Estimates, from a fitted model

For each compound: ML-estimated average volume per atom [Å³]; ML-estimated melting point [K]; ML-estimated volume modulus [GPa]; ML-estimated highest optical phonon frequency [cm^-1]; ML-estimated hardness [GPa]
Cs₂Yb₁₈Sn₁₇ 30.1 1351 41.0 162 1.90
P-1 SrLa2B4O10 11.73 1675 116 1342 8.4
Tl3BN2 19.84 802 35.5 1210 1.64
Li₂Ta₂Nb₇HO₂₄ 11.33 1595 130 1108 7.3
DyCd2 24.0 1368 62 148 1.66
HgC₂S₂N₁.₉₅P₀.₀₅ 20.0 453 11.6 2164 1.22
Zr2MnP2S10 23.2 1185 30.1 579 2.56
SrMgSi 25.4 1475 46.0 293 3.25
KLuV₆H₃F₅ 11.86 1345 89 986 5.6
YCuAu 19.19 1398 97 191 2.84
orthorhombic Sr₄Nd₃S₆H₄ (Pnma) 20.7 1679 59 826 3.18
Ca₃MoCl₂O₅ 17.19 1423 49.3 885 2.99
AgFe₄Gd 15.67 1448 111 301 5.2
TlFe₂O₂ 14.58 1237 67 518 2.88
CsGaAgF6 16.18 859 37.3 615 3.50
Rb₅ZnPbBr₄Cl₅ 33.7 747 15.3 236 0.52
Mo7H5OsI2O2 14.16 1201 78 1485 4.46
Ce₂Cl₅Au₃ 24.7 1034 47.9 239 1.23
Sc2Mn3Sb3S6Br9 26.2 831 25.6 330 1.17
KAlC16Cl12O4F24 16.45 298 7.6 1639 1.43
BaLu2Si3O10 13.26 1985 111 1072 8.0
MoH8Ge2Cl3O3 14.12 447 13.2 2413 1.54
NaCaVSe4 26.1 997 27.9 364 1.67
ZnP₂H₁₆C₅Br₂O₉ 10.86 494 16.4 3266 1.13
KScS₂O₈ 14.12 1194 29.6 1239 3.54
Fe₀.₈₄₈₇In₀.₀₉₄₃O 10.68 1590 161 593 5.8
Na6S2YO8F 13.45 1200 48.8 1070 2.49
P42/n Hf3Si 19.65 2278 136 361 10.3
C6H4O7Ba 11.02 635 24.2 3077 2.33
Al4CoSm 17.35 1425 97 386 6.4
B₁₁H₂NCl₁₁ 18.19 462 11.7 2311 1.54
Ta₂TeF₁₄ 15.65 474 14.0 803 1.93